Estimates for ideal, clean interfaces

We ran ML-estimated r²SCAN+rVV10 on P63/mmc Nb2AlC(10-10) on I41md TaAs(103) and found that its work of separation is 1.85 J/m².
When a film of PtCoO2 (01-12) on LaMg2 (110) is calculated with ML-estimated r²SCAN+rVV10, the work of separation is 3.14 J/m².
When a film of MgPd (111) on Hf5Te4 (100) is calculated with ML-estimated r²SCAN+rVV10, the work of separation is 1.67 J/m².
We ran ML-estimated r²SCAN+rVV10 on a film of AgLaOS (102) on cubic CuI (110) and found that its work of separation is 0.57 J/m².